Pb(111) on CaCO3(10−14) (calcite structure) | ML-r2SCAN+rVV10 (remark: this method failed a lab check) | work of separation (WoS) 0.3 J/m^2
CuBSe2 (I-42d), Cu_i diffusion, ion charge: 1, path: the easiest | ML-r2SCAN on a learned potential's paths | Em 0.0 eV
BL VPSe4 | ML-r2SCAN+rVV10 (remark: this method failed a lab check) | interlayer separation energy 0.27 J/m^2
NaSbO3–Bi0.5Y0.5ScO3 heterointerface grown on LaScO3(001) | an ML model of a dielectric-dependent hybrid + SOC (remark: this method failed a lab check) | ΔEc (second layer relative to the first layer) 2.8 eV
Ta2Cd6AgAs10 (tantalum cadmium silver arsenide) (P3m1) | ML-DFT-r2SCAN | bulk modulus B 63 GPa
intermetallic SrNiSn4 (Cmcm), Sr_Sn–Sn_Sr double antisite, charge: 0 | ML-r2SCAN+rVV10 | close anti-site pair energy 1.2 eV
MoSeS (P63mc), F on Se's site | ML-r2SCAN+rVV10 with HSE06 band edges (remark: further charges may be stable) | (0/-1) level relative to the valence band maximum 1.3 eV
AgCd2AlS4 (silver cadmium aluminum sulfide) (I-42m), F_S center | ML-DFT-HSE06 (remark: further charges may be stable) | (0/-1) level relative to the valence band maximum 2.2 eV
AgHCl2(1 1 2) surface (I4/mcm) | ML-DFT-r2SCAN | valence band maximum below the vacuum level 6.8 eV
AgAlSe2 (I-42d), Si on Al's site, in the growth that favours it most | ML-r2SCAN with HSE06 band edges (remark: further charges may be stable) | defect formation enthalpy with the Fermi energy at midgap 0.5 eV
In0.375Ga0.625As0.875Sb0.125/In0.125Al0.875As0.8125P0.1875 on In0.125Al0.875Sb(001) | ML-HSE06 + SOC (remark: this method failed a lab check) | ΔEv (first layer relative to the second layer) 0.4 eV
NaLiPbO3 (sodium lithium lead oxide) (C2/m) | ML-DFT-r2SCAN | hole effective mass 4 m_0
amorphous ZrSeS (atomic ratio Zr:Se:S = 25:58:17) | ML-r2SCAN with HSE06's shift (remark: a learned potential made the glass; this method failed a lab check) | predicted E_Tauc 1.7 eV
amorphous Si–Ba–O–N (28.5 at.% Si, 11.6 at.% Ba, 42.5 at.% O and 17.4 at.% N) | ML-r2SCAN+rVV10 (remark: a learned potential made the glass) | mass density (ρ) 3.7 g/cc
TiCrPdZn (F-43m) | ML-DFT-r2SCAN | plasma energy ħω_p 3.4 eV
Cu2BeSiSe4 (I-42m), Mg on Cu's site | ML-DD-RSH-CAM (remark: further charges may be stable) | (+1/0) level relative to the valence band maximum 2.0 eV